Estimates from a network trained on simulations for possibly hypothetical materials:

compound	theory	density (d) [g cm⁻³]
amorphous Al64Si29La7 oxide	an ML model of a learned potential	3.00